Surrogate-model predictions

1. C (Fd-3m), Zn on C's site next to interstitial C: ML-estimated HSE06 pairing energy for Zn_{C}^{•} + C_{i}^{•} -> (Zn_{C}-C_{i})^{••} (positive means attraction) 6.52 eV
2. ZrO2 (P42/nmc), In migration by the interstitial mechanism, tetragonal, charge +1: ML-r²SCAN migration barrier 1.27 eV